compound; space group; case; method; remark; result
GaTe; P6_3/mmc; As_Te; ML-DD-RSH-CAM; further charges may be stable; E(+1/0) - E_VBM 0.01 eV
(001) Ge2O7Sr3 surface; I4/mmm; -; ML-r2SCAN; -; r²SCAN adsorption energy of N 2.92 eV
KMg2Te4Y; C222_1; -; ML-HSE06; -; predicted bandgap energy 2.25 eV
BaZrO3–KTaO3 heterointerface, pseudomorphic on Ba0.5Ca0.5HfO3(001); -; -; an ML model of a dielectric-dependent hybrid+SOC; this method failed a lab check; band offset CBM(second layer) − CBM(first layer) -1.33 eV
O5Sr3Ti; P4/ncc; -; ML-HSE06; -; predicted bandgap energy 4.78 eV
Ga15N15OTc; Cm; -; ML-r2SCAN, quasi-harmonic to first order; -; average linear CTE at 300 K (r2SCAN) 4.3 ppm/K
Ta2Se–1L-PtS2 interface; -; -; ML-r2SCAN+rVV10 with HSE06 band edges; this method failed a lab check; Schottky barrier height for electrons 0.45 eV
YZn3/AlGaN2(0001) Schottky contact; -; -; ML-r2SCAN with HSE06 band edges; this method failed a lab check; Schottky barrier height for electrons 1.43 eV
tetragonal CsAgO(110) on cubic InP(100), coincidence cell 2; -; -; ML-r2SCAN+rVV10 with HSE06 band edges; -; band offset VBM(film) − VBM(substrate) -1.13 eV
AlH6Li2Na; R3; -; ML-r2SCAN; -; me* 0.52 m_0
BaSe6SnY2; Ima2; -; ML-r2SCAN+rVV10; -; average linear thermal expansion coefficient at 300 K 12.3 ppm/K
MoH2C3N2O6; Cmcm; -; ML-r2SCAN; -; total (electronic + ionic) dielectric constant 5.46
AgAuO8Se2; I-4; -; ML-r2SCAN; -; effective mass of holes 5.3 m_0
(01-12) CTe2Ti2 surface; P-3m1; -; ML-r2SCAN; -; vacuum work function 4.94 eV
Cu2O3Sr; Cmmm; -; ML-r2SCAN and HSE06; -; ε∞ 4.72
Al2O2Se; Cmc2_1; -; ML-r2SCANh; -; total (electronic + ionic) dielectric constant 6.6
amorphous Al0.6Hf0.4O1.7 on Si; -; -; ML-r2SCAN with hybrid band edges; "a learned potential made the glass; this method failed a lab check"; electron tunneling barrier 1.60 eV
Au3Bi5Cs2; Ibam; -; ML-r2SCAN+rVV10; -; predicted bandgap energy 0.00 eV
Ca3O6Se; P2_1/c; -; ML-HSEsol; -; predicted bandgap energy 5.00 eV
NaSbO3–BaSn0.5Ge0.5O3 heterointerface, pseudomorphic on BaSn0.5Ge0.5O3(001); -; -; an ML model of a dielectric-dependent hybrid+SOC; this method failed a lab check; band offset VBM(first layer) − VBM(second layer) -0.41 eV
F-43m BeS(100) on P21/m HfSe3(001); -; -; ML-r2SCAN+rVV10 with HSE06 band edges; -; band offset VBM(film) − VBM(substrate) -0.10 eV
rhombohedral MgTiO3(10-14) on cuprite Cu2O(111), coincidence cell 3; -; -; ML-r2SCAN+rVV10 with HSE06 band edges; -; band offset VBM(film) − VBM(substrate) -3.03 eV
(010) beta-RbMnCl3·2H2O surface; -; -; ML-r2SCAN+U+rVV10; -; ionisation energy 5.93 eV
Ca2Se3Sr; P-3m1; La_Sr, in the growth that favours it most; ML-r2SCAN+rVV10 with HSE06 band edges; further charges may be stable; defect formation energy at mid-gap -0.92 eV